# Properties predicted by machine learning for possibly hypothetical materials (not calculations)

With ML-r2SCAN with HSE06 band edges, we obtain for Oᵢ in BiScGa₂O₆ (space group R-3, No. 148) (at the defect's most favorable μ limit) (remark: further charges may be stable) a midgap formation energy of 0.62 eV.

With an ML model of the study of a defect (r2SCAN, against HSE06's band edges), we obtain for Oᵢ in ordered Cs₀.₅K₀.₅Al₃O₂N₂ (space group C222, No. 21) (remark: further charges may be stable) a defect formation energy at mid-gap under the most favorable growth conditions of 3.58 eV.

With ML-r2SCAN+rVV10 with HSE06 band edges, we obtain for interstitial H in Ge2SeS (space group Pmc21) (in the growth that favours it most) (remark: further charges may be stable) a midgap formation energy of 1.56 eV.

Calculations on Pb(Bi) in trigonal cesium bismuth bromide (at the defect's most favorable μ limit) with ML-r2SCAN+rVV10 with HSE06 band edges (remark: further charges may be stable) yield a midgap formation energy of 0.24 eV.

Calculations on interstitial H in PTeS2 (space group P1) with an ML model of the study of a defect (r2SCAN+rVV10, against HSE06's band edges) (remark: further charges may be stable) yield a defect formation energy at mid-gap under the most favorable growth conditions of 1.22 eV.

Calculations on Hᵢ in ordered GaP₀.₇₅As₀.₂₅ (space group P-43m, No. 215) (at the defect's most favorable μ limit) with ML-r2SCAN+rVV10 with HSE06 band edges (remark: further charges may be stable) yield a midgap formation energy of 2.23 eV.

Calculations on Be(B) in BPO₄ (boron phosphate) (space group I-4, No. 82) (at the defect's most favorable μ limit) with ML-r2SCAN with HSE06 band edges (remark: further charges may be stable) yield a midgap formation energy of -0.75 eV.

Calculations on Y on Ac's site in AcYO3 (space group Pnma) (in the growth that favours it most) with ML-r2SCAN with HSE06 band edges (remark: further charges may be stable) yield a midgap formation energy of 0.68 eV.

Calculations on Baᵢ in HfBa₃F₁₀ (space group Cmcm, No. 63) (at the defect's most favorable μ limit) with ML-r2SCAN with HSE06 band edges (remark: further charges may be stable) yield a midgap formation energy of 0.79 eV.

With ML-r2SCAN with HSE06 band edges, we obtain for Co(Ga) in PbGa₄S₇ (space group Pc, No. 7) (at the defect's most favorable μ limit) (remark: further charges may be stable) a midgap formation energy of 0.38 eV.

Calculations on V(O) in MoScBaKO₆ (space group P4₂/mmc, No. 131) (at the defect's most favorable μ limit) with ML-r2SCAN with HSE06 band edges (remark: further charges may be stable) yield a midgap formation energy of -1.90 eV.

With ML-r2SCAN with HSE06 band edges, we obtain for Sb(Sn) in Lu₂Sn₂O₇ (lutetium stannate) (space group Fd-3m, No. 227) (at the defect's most favorable μ limit) (remark: further charges may be stable) a midgap formation energy of -0.86 eV.

With ML-r2SCAN with HSE06 band edges, we obtain for Sn(Ca) in ordered Sr₀.₅Ca₁.₅FeH₆Pd (space group Cm, No. 8) (at the defect's most favorable μ limit) (remark: further charges may be stable) a midgap formation energy of 1.57 eV.

With ML-r2SCAN with HSE06 band edges, we obtain for V(Ge) in Ca₃Sr₃Si₃Ge₄ (space group Pnma, No. 62) (at the defect's most favorable μ limit) (remark: further charges may be stable) a midgap formation energy of 1.10 eV.

Calculations on Li(Ca) in CaO (calcium oxide) (space group Fm-3m, No. 225) (at the defect's most favorable μ limit) with ML-r2SCAN with HSE06 band edges (remark: further charges may be stable) yield a midgap formation energy of -0.11 eV.

Calculations on In on Cd's site in HgCd2O3 (space group R-3m) with an ML model of the study of a defect (r2SCAN, against HSE06's band edges) (remark: further charges may be stable) yield a defect formation energy at mid-gap under the most favorable growth conditions of -0.81 eV.

With ML-r2SCAN with HSE06 band edges, we obtain for Snᵢ in IrSn₃O₈ (space group Immm, No. 71) (at the defect's most favorable μ limit) (remark: further charges may be stable) a midgap formation energy of 3.32 eV.

Calculations on N on O's site in LaAlO3 (space group R-3c) (in the growth that favours it most) with ML-r2SCAN with HSE06 band edges (remark: further charges may be stable) yield a midgap formation energy of 1.44 eV.

With ML-r2SCAN with HSE06 band edges, we obtain for P on S's site in ZnAlAsS (space group R3m) (in the growth that favours it most) (remark: further charges may be stable) a midgap formation energy of 0.01 eV.

With an ML model of the study of a defect (r2SCAN, against HSE06's band edges, with one trapped carrier's self-interaction removed), we obtain for Naᵢ in ringwoodite (magnesium orthosilicate) (remark: further charges may be stable) a defect formation energy at mid-gap under the most favorable growth conditions of 4.80 eV.

Calculations on Mn(V) in V₁₅TaIrIn₁₅O₆₄ (space group P1, No. 1) with an ML model of the study of a defect (r2SCAN, against HSE06's band edges) (remark: further charges may be stable) yield a defect formation energy at mid-gap under the most favorable growth conditions of 1.03 eV.

Calculations on O(S) in BeS (beryllium sulfide) (space group F-43m, No. 216) (at the defect's most favorable μ limit) with ML-r2SCAN with HSE06 band edges (remark: further charges may be stable) yield a midgap formation energy of 1.75 eV.

Calculations on Cuᵢ in Al₂Mg₃N₄ (space group C2/c, No. 15) with an ML model of the study of a defect (r2SCAN, against HSE06's band edges, with one trapped carrier's self-interaction removed) (remark: further charges may be stable) yield a defect formation energy at mid-gap under the most favorable growth conditions of 2.70 eV.

Calculations on a vanadium-for-Hf substitution in ordered Hf₀.₇₅Ti₀.₂₅O₂ (space group P-1, No. 2) with an ML model of the study of a defect (r2SCAN, against HSE06's band edges) (remark: further charges may be stable) yield a defect formation energy at mid-gap under the most favorable growth conditions of 0.84 eV.